According to ML-r²SCAN, Sr2MgAu (Amm2, orthorhombic) has a width of hyperbolic range of 0.000 eV. According to ML-r²SCAN, Li2CaN (P3m1) has a width of hyperbolic range of 0.987 eV. According to ML-r²SCAN, Ba2Ag3Sb (Pmm2, orthorhombic) has a width of hyperbolic range of 0.000 eV. According to ML-r²SCAN, TaCoSn (P-62m) has a width of hyperbolic range of 0.000 eV. At the ML-r²SCAN level, Zr3TiN2Sb2 (P3m1) shows a width of hyperbolic range of 0.000 eV. At the ML-r²SCAN level, Ti6MnCu3IrPd9 (P21/m, monoclinic) shows a width of hyperbolic range of 0.000 eV. At the ML-r²SCAN level, DyNi2As2 (I4/mmm, tetragonal) shows a width of hyperbolic range of 0.000 eV. According to ML-r²SCAN, Ca12TaInSn2 (R-3m, rhombohedral) has a width of hyperbolic range of 0.000 eV. According to ML-r²SCAN, Mg2Rh5PtB2 (P4/mbm, tetragonal) has a width of hyperbolic range of 0.000 eV. At the ML-r²SCAN level, LaIrPO (P4/nmm) shows a width of hyperbolic range of 0.610 eV. According to ML-r²SCAN, HoFe2As2 (I4/mmm) has a width of hyperbolic range of 0.000 eV. At the ML-r²SCAN level, Er3Zn2Ni3Pt22 (Pmmm, orthorhombic) shows a width of hyperbolic range of 0.000 eV. According to ML-r²SCAN, SrPd3In (P4/nmm, tetragonal) has a width of hyperbolic range of 0.000 eV. According to ML-r²SCAN, Pu3Cu4Sb2As2 (R-3m) has a width of hyperbolic range of 0.000 eV. According to ML-r²SCAN, Ru3Pt2Rh3 (C2/m, monoclinic) has a width of hyperbolic range of 0.000 eV. At the ML-r2SCAN+rVV10 level, BiB2SbSe2 (C2/m, monoclinic) shows a width of hyperbolic range of 0.596 eV.